# Values estimated by a neural network for known or invented materials (not calculations)

We ran ML-r²SCAN on ordered Hf0.2Zr0.3Ti0.5S (I4_1/amd) and found that its ε2^inter(1 eV) is 29.1.
When HMn21N20 (C2/m) is calculated with ML-r²SCAN, the DOS at EF is 0.287 per eV per atom.